ML-r2SCAN+rVV10 with HSE06 band edges predicts that the cubic GaN(111)A/rhombohedral RbLuS2(0001) heterojunction has a valence band offset of GaN with respect to RbLuS2 of -2.37 eV. ML-DFT-r2SCAN predicts that cubic Cs2KZnF6 (cesium potassium zinc fluoride) in No. 225 has a plasma frequency of 0.70 eV. ML-r2SCAN with HSE06 band edges predicts that a Ca-on-Si antisite (Ca_{Si}) in hexagonal CaMgSi (calcium magnesium silicide) in No. 189 (in the growth that favours it most) (remark: further charges may be stable) has a formation energy (EF = Eg/2) of 2.98 eV. ML-DFT-r2SCAN gives a (103)-oriented surface of tetragonal VNi12Sb3 (vanadium nickel antimonide) in No. 123 a ΔE_ads(H2O) at the r²SCAN level of -0.79 eV. ML-DFT-r2SCAN gives a neutral Fe vacancy in PbFePtO6 in P-3 (Fe-rich) an energy of formation of 7.17 eV. an ML model of a dielectric-dependent hybrid + SOC gives the β-AlGaO3/β-Al0.25In0.25Ga1.5O3 interface on β-Al0.25Ga1.75O3(010) (remark: this method failed a lab check) a conduction band offset of β-Al0.25In0.25Ga1.5O3 with respect to β-AlGaO3 of -1.13 eV. ML-r2SCAN+rVV10 with HSE06 band edges gives W(110)/NaTaO3(010) a φBn of 0.11 eV. ML-DFT-r2SCAN predicts that a neutral vacant La site (Va_{La}) in trigonal La2ScO3 (lanthanum scandium oxide) in No. 164 (La-rich) has an energy of formation of 1.10 eV. ML-r2SCAN+rVV10 gives a two-layer SnP2Se4 slab (remark: this method failed a lab check) a work of adhesion (Wad) of 0.277 J/m2. ML-DFT-r2SCAN predicts that a (110)-oriented surface of orthorhombic HgZn2Te3 (mercury zinc telluride) in No. 36 has a valence band maximum below the vacuum level of 5.37 eV. ML-DFT-r2SCAN gives a (21-30)-oriented surface of hexagonal PrFe3Si2 (praseodymium iron silicide) in No. 191 a work function Φ of 3.34 eV. ML-HSE06 + SOC gives In0.5625Ga0.4375As/GaAs0.5Sb0.5 on GaAs(001) (remark: this method failed a lab check) a valence band offset of In0.5625Ga0.4375As with respect to GaAs0.5Sb0.5 of -0.43 eV. ML-r2SCAN+rVV10 with HSE06 band edges gives the trigonal Hf2N2S(01-11)/CdMgTe2(100) [P-4m2] [zincblende (110)] heterojunction a valence band offset of Hf2N2S with respect to CdMgTe2 of -0.24 eV. ML-DFT-r2SCAN predicts that trigonal Mg2MnF6 (magnesium manganese fluoride) in No. 162 has a me* of 0.55 m_e. ML-r2SCAN, from the Fermi surface predicts that tetragonal La2AgAu2 intermetallic in No. 127 has a mean free-carrier plasma frequency ωpl of 3.83 eV. ML-DFT-r2SCAN gives monoclinic ordered Si0.875Ge0.125Ir in No. 6 an electrical resistivity at 300 K of 33.7 μΩ cm. ML-r2SCAN and r2SCAN+rVV10 predicts that rhombohedral Cs3Ag3As2 (cesium silver arsenide) in No. 166 has an εs of 11.2. ML-r2SCAN+U predicts that tetragonal LiMn6CrO18 (lithium manganese chromium oxide) in No. 111 has a predicted band gap of 0.41 eV. ML-DFT-r2SCAN predicts that trigonal Co3Rh3C (cobalt rhodium carbide) in No. 157 has an E_f of 0.13 eV atom⁻¹. ML-r2SCAN with HSE06's shift predicts that a-Ti0.11Se0.89 (remark: a learned potential made the glass; this method failed a lab check) has a predicted E_Tauc of 1.38 eV. ML-HSE06 with spin-orbit coupling gives monoclinic Cs3Ag3Bi2 intermetallic in No. 15 a predicted band gap of 1.40 eV. ML-r2SCAN+rVV10 gives Sb(0001) on YSi(010) (CrB structure) (remark: this method failed a lab check) a separation work of 1.24 J/m2. ML-r2SCAN+rVV10 gives α-Pt2Si(101) covered by tetragonal BaMoO4(112) (remark: this method failed a lab check) an ideal work of separation (W_sep) of 0.81 J/m2. ML-r2SCAN+rVV10 predicts that tetragonal K2HgSnS4 (potassium mercury tin sulfide) in No. 121 has a B0 of 29.3 GPa. ML-DFT-r2SCAN gives Br dissolved in Ag at 850 K a grain-boundary segregation free energy ΔG_seg of -0.49 eV. ML-DFT-r2SCAN gives orthorhombic BaSrFeSn intermetallic in No. 38 a predicted band gap of 0.00 eV. ML-DFT-HSE06 gives rhombohedral ZnScTe (zinc scandium telluride) in No. 166 a predicted band gap of 0.00 eV. ML-DFT-r2SCAN gives the (111) surface of BaCaBe2Po4 in Cmce a valence band maximum below the vacuum level of 4.63 eV. ML-DFT-r2SCAN gives monoclinic NdLuSc2O6 (neodymium lutetium scandium oxide) in No. 7 a r2SCAN electronic dielectric constant of 4.44. ML-r2SCAN+rVV10 gives rhombohedral P2Te2Se in No. 166 a me* of 0.132 m_e. ML-HSE06 with spin-orbit coupling where it matters, averaged at 300 K, over all directions predicts that rhombohedral Mg6Bi3Sb (magnesium bismuth antimonide) in No. 148 has an average hole effective mass (HSE06) of 0.39 m_e. ML-r2SCAN+U predicts that trigonal Cs2PaBr6 (cesium protactinium bromide) in No. 164 (remark: without LO-TO splitting) has a highest phonon wavenumber at q = 0 (without LO–TO splitting) of 201 cm⁻¹.